Properties predicted by machine learning for real and hypothetical materials (not simulated directly)

Formula	Symmetry	Method	Remark	Result
tetragonal TlAlF4 (001) on an orthorhombic ScAlN2 (010) [wurtzite (10-10)] substrate	-	ML-r2SCAN+rVV10	this method failed a lab check	work of separation 0.8 J/m^2
Ra2ScUO6	Fm-3m	ML-HSE06	-	electronic dielectric constant 4.3
Cr2F7	Imma	ML-HSE06	-	electronic dielectric constant 2.4
CsPt	P63/mmc	ML-r2SCAN, from the Fermi surface	-	⟨ωp⟩ 3.8 eV